{"compound": "W(110)/LaInO3(010) (orthorhombic perovskite structure)", "method": "ML-r2SCAN+rVV10 with HSE06 band edges", "Schottky barrier to the conduction band [eV]": 1.08}
{"compound": "CuZn(110)/MgWO4(010) (wolframite structure)", "method": "ML-r2SCAN+rVV10 with HSE06 band edges", "Schottky barrier to the conduction band [eV]": 0.96}
{"compound": "Pt(001)/LaAlO3(10−14) (rhombohedral perovskite structure)", "method": "ML-r2SCAN+rVV10 with HSE06 band edges", "Schottky barrier to the conduction band [eV]": 2.37}
{"compound": "Sn(100) on NaF(001) (rock salt structure)", "method": "ML-r2SCAN+rVV10 with HSE06 band edges", "Schottky barrier to the conduction band [eV]": 4.16}
{"compound": "Pb(111)/LiCl(110) (rock salt structure)", "method": "ML-r2SCAN+rVV10 with HSE06 band edges", "Schottky barrier to the conduction band [eV]": 3.78}
{"compound": "Rh(001)/PbWO4(101) (scheelite structure)", "method": "ML-r2SCAN+rVV10 with HSE06 band edges", "Schottky barrier to the conduction band [eV]": 2.18}
{"compound": "Tl(0001)/KCl(001) (rock salt structure)", "method": "ML-r2SCAN+rVV10 with HSE06 band edges", "Schottky barrier to the conduction band [eV]": 2.54}
{"compound": "In(101) on ZnWO4(010) (wolframite structure)", "method": "ML-r2SCAN+rVV10 with HSE06 band edges", "Schottky barrier to the conduction band [eV]": 0.43}